Formula; Symmetry; Case; Theory; γ_surf [J/m²]
AgCuIn2S4; I-42m; (102) slab; ML-r²SCAN; 0.48
Ga5Na; Cmmm; (001) surface; ML-r²SCAN; 0.45
Cu4Be; P4/mmm; (110) slab; ML-r²SCAN; 1.82
Si24O47S; Cm; (130) surface; ML-r2SCAN+rVV10; 1.49
SnTaFe4; P-6m2; (20-23) slab; ML-r²SCAN; 2.00
Ti2Al4CrB; R3m; (11-20) slab; ML-GGA-PBEsol; 1.81
RhCuTi2; Fmm2; (001) slab; ML-r²SCAN; 2.04
Sr2Ca3Hg10O10; R3m; (11-20) slab; ML-r²SCAN; 0.53
Pd8AgGa2; C2/m; (131) slab; ML-r²SCAN; 1.38
LuTa2VRu4; R-3m; (10-14) slab; ML-r²SCAN; 2.42
Pd2AgH2; I4/mmm; (110) surface; ML-r²SCAN; 0.94
V2OsC; P63/mmc; (20-21) slab; ML-r²SCAN; 2.90
LuInF6; R-3; (01-12) slab; ML-r²SCAN; 0.71
Y2ZnGaGe; Pmc21; (001) slab; ML-r²SCAN; 1.14
ErPt2Ga3; P6/mmm; (0001) slab; ML-r²SCAN; 1.40
GaSi3Hg3Se10; Pnma; (101) surface; ML-r2SCAN+rVV10; 0.29